Machine-learning estimates, not calculations

SrMg(110) (Pm-3m) on a Pt(110) (Fm-3m) substrate was studied in estimated r²SCAN+rVV10, where its interfacial work of separation equals 3.8 J m⁻². Within estimated r²SCAN+rVV10, Ta2Si(112) (I4/mcm) on a SiO2(101) (P4_12_12) substrate (remark: this method failed a lab check: work of separation) is found to have an interfacial work of separation of 2.9 J m⁻². P42/mnm V8N(100) on Fddd TiSi2(010) was studied in estimated r²SCAN+rVV10, where its interfacial work of separation equals 4.4 J m⁻². Within estimated r²SCAN+rVV10, I41md NbP(103) on P-3m1 AgScSe2(10-10) (remark: this method failed a lab check: work of separation) is found to have an interfacial work of separation of 0.9 J m⁻². TaTe4(110) (P4/mcc) on an YGe(111) (Cmcm) substrate was studied in estimated r²SCAN+rVV10, where its interfacial work of separation equals 1 J m⁻². Within estimated r²SCAN+rVV10, the Sc(0001)–AlF3(01−12) (rhombohedral trifluoride type) interface (remark: this method failed a lab check: a work of adhesion's change between two substrates) is found to have an interfacial work of separation of 1.4 J m⁻². W(100) (Im-3m) on a LaMg2(100) (Fd-3m) substrate was studied in estimated r²SCAN+rVV10, where its interfacial work of separation equals 3.2 J m⁻². Within estimated r²SCAN+rVV10, Fm-3m InTe(100) on Pmmn Cu3Ge(100) is found to have an interfacial work of separation of 1.1 J m⁻². Cu3Al(100) (Pmmn) on a TlInSe2(110) (I4/mcm) substrate was studied in estimated r²SCAN+rVV10 (remark: this method failed a lab check: work of separation), where its interfacial work of separation equals 1.1 J m⁻². Within estimated r²SCAN+rVV10, P21/m ZrTe3(10-1) on P-4m2 Ga2AsP(100) [zincblende (110)] (remark: this method failed a lab check: work of separation) is found to have an interfacial work of separation of 0.8 J m⁻². Within estimated r²SCAN+rVV10, Hf(0001) on Sr-ended SrZrO3(101) (orthorhombic perovskite structure) (remark: this method failed a lab check: a work of adhesion's change between two substrates) is found to have an interfacial work of separation of 1.4 J m⁻². Within estimated r²SCAN+rVV10, CuAl2(101) (I4/mcm) on a PbTe(111) (Fm-3m) substrate (remark: this method failed a lab check: work of separation) is found to have an interfacial work of separation of 0.7 J m⁻².